Learned estimates of DFT results for materials that may not exist

1. CaTm5W4 (P4/mmm): ML-r²SCAN ε2 at 5 eV excluding the intraband (Drude) term 8.18
2. As4 Ca2 Cu3 Rh1 (P-4m2): ML-r²SCAN ε2 at 5 eV excluding the intraband (Drude) term 7.85